Estimates, from a fitted model

Columns: ML-estimated enthalpy of formation [eV atom⁻¹]; ML-estimated isotropic shear modulus [GPa]; ML-estimated Debye θ [K]; ML-estimated volume per atom [Å^3]; ML-estimated thermal conductivity κ [W/(m K)]
CeTi | -0.04, 18.1, 180, 25, 10.5
Ru7Sn3 | 0.02, 65, 290, 15.5, 9.6
Cu3AsS3 [P2_1/c, No. 14] | -0.25, 15.3, 220, 18.1, 0.81
RbTaB2O6 | -2.8, 35.7, 360, 13.6, 2.96
Gd2Pt6Xe | -0.8, 56, 210, 18.5, 15.2
MnNi2 | -0.13, 78, 430, 11.9, 50.0
Na5Pd2O6 | -1.3, 38.0, 400, 12.0, 3.65
InMn2 | 0.00, 51, 330, 15.8, 13.5
SnRu | -0.19, 66, 300, 18.1, 15.1
InOCl | -1.7, 22.0, 240, 19.0, 6.3
LiBe | 0.03, 22.1, 600, 13.0, 71
Y2S5 | -1.8, 32.5, 320, 21, 2.42
Y3Te2S2 [C2/m, No. 12] | -2.0, 30.0, 250, 27, 3.88
FeRuO3 | -1.4, 77, 510, 10.2, 8.9
Zr2As12N18O7 | -0.31, 28.6, 350, 16.0, 4.75
C3N [Cmmm, No. 65] | 0.19, 35.6, 520, 11.4, 40.3
MgBi2 | -0.18, 12.9, 140, 30, 13.6
RuPt2 | 0.01, 133, 360, 14.5, 86
HgH [I4/mmm, No. 139] | 0.18, 8.1, 110, 16.1, 9.9
HgLi2O2 | -1.5, 23.6, 260, 12.7, 4.37
Gd2TeO5 | -2.9, 43.1, 320, 15.1, 1.68
LiBrO3 | -0.74, 19.4, 320, 13.3, 1.43
Zn0.3Co0.7S0.89 [Fm-3m] | -0.60, 44.7, 370, 15.6, 3.58
FeSe0.82S0.18 | -0.40, 21.8, 220, 18.5, 3.23
GaH2PO5 | -2.0, 48.7, 540, 9.3, 3.69
V0.8W0.2N2 | -0.50, 108, 610, 10.2, 12.1
KTiON | -2.0, 38.6, 420, 15.3, 5.0
Mg5O3 | -2.2, 68, 700, 11.7, 31.9
LiSb | -0.44, 14.7, 220, 22, 6.8
Ag3FeCl6 | -0.8, 8.6, 160, 22, 0.57
ScIn | -0.54, 29.5, 260, 23, 30.6
Se3N4 | 0.60, 7.4, 170, 19.2, 2.62